melt-quenched amorphous As16Se84 | ML-r2SCAN+rVV10 (remark: a learned potential made the glass) | density: 4.27 g cm⁻³
melt-quenched amorphous Ag4Si26Se60S10 | ML-r2SCAN+rVV10 (remark: a learned potential made the glass) | density: 3.49 g cm⁻³
amorphous Si58As35Zr7 oxide | ML-r2SCAN+rVV10 (remark: a learned potential made the glass) | density: 3.00 g cm⁻³
melt-quenched amorphous Sb8Te52Se40 | ML-r2SCAN+rVV10 (remark: a learned potential made the glass) | density: 5.34 g cm⁻³
amorphous Zn57Ge29W10Ga4 oxide | ML-r2SCAN+rVV10 (remark: a learned potential made the glass) | density: 5.39 g cm⁻³
amorphous Y72Ta28 | ML-r²SCAN (remark: a learned potential made the glass) | density: 6.77 g cm⁻³
amorphous W40Mg21P26B13 | ML-r²SCAN (remark: a learned potential made the glass) | density: 9.35 g cm⁻³
melt-quenched amorphous 75SiO2·21.9Ga2O3·3.1B2O3 | ML-r2SCAN+rVV10 (remark: a learned potential made the glass) | density: 2.92 g cm⁻³
amorphous W55Nb45 | ML-r²SCAN (remark: a learned potential made the glass) | density: 13.81 g cm⁻³
melt-quenched amorphous 34.2In2O3·47SiO2·18.8WO3 | ML-r2SCAN+rVV10 (remark: a learned potential made the glass) | density: 5.29 g cm⁻³
melt-quenched amorphous Ge15Te35Se3S47 | ML-r2SCAN+rVV10 (remark: a learned potential made the glass) | density: 3.96 g cm⁻³
melt-quenched amorphous 31.2Al2O3·55.1HfO2·13.8Lu2O3 | ML-r2SCAN+rVV10 (remark: a learned potential made the glass) | density: 7.17 g cm⁻³
melt-quenched amorphous Sb13Se23S64 | ML-r2SCAN+rVV10 (remark: a learned potential made the glass) | density: 3.20 g cm⁻³
melt-quenched amorphous Mo40Co11B49 | ML-r²SCAN (remark: a learned potential made the glass) | density: 8.12 g cm⁻³
melt-quenched amorphous As60Te11Se29 | ML-r2SCAN+rVV10 (remark: a learned potential made the glass) | density: 4.72 g cm⁻³
a-Fe80Co9P11 | ML-r²SCAN (remark: a learned potential made the glass) | density: 7.45 g cm⁻³
melt-quenched amorphous 77.5ZnO·12.6WO3·4.7Y2O3·5.2SiO2 | ML-r2SCAN+rVV10 (remark: a learned potential made the glass) | density: 5.77 g cm⁻³
melt-quenched amorphous 62.1SiO2·20La2O3·17.9B2O3 | ML-r2SCAN+rVV10 (remark: a learned potential made the glass) | density: 3.71 g cm⁻³
melt-quenched amorphous Mo11Ge13As29Te47 | ML-r2SCAN+rVV10 (remark: a learned potential made the glass) | density: 5.38 g cm⁻³
amorphous Ge40S39Te13Se8 | ML-r2SCAN+rVV10 (remark: a learned potential made the glass) | density: 3.87 g cm⁻³
melt-quenched amorphous 78.8SrO·21.2Nb2O5 | ML-r2SCAN+rVV10 (remark: a learned potential made the glass) | density: 4.55 g cm⁻³
melt-quenched amorphous 67.9Ta2O5·15.6Al2O3·16.5HfO2 | ML-r2SCAN+rVV10 (remark: a learned potential made the glass) | density: 7.16 g cm⁻³
melt-quenched amorphous Ta57Te43 | ML-r²SCAN (remark: a learned potential made the glass) | density: 10.79 g cm⁻³
melt-quenched amorphous Si0.62Ca0.15B0.16Al0.07O1.327N0.272 | ML-r2SCAN+rVV10 (remark: a learned potential made the glass) | density: 2.50 g cm⁻³